Predictions of a model fitted to DFT for materials that may not exist.

[ML-r2SCAN+rVV10] Ca2ThP4Pb3 (space group P43212, No. 96), evaluated at temperature T = 300 K: monoisotopic lattice thermal conductivity = 1.51 W/m-K
[ML-r2SCAN+U] MoErO4 (space group Pbcn, No. 60), evaluated at temperature T = 300 K: monoisotopic lattice thermal conductivity = 4.6 W/m-K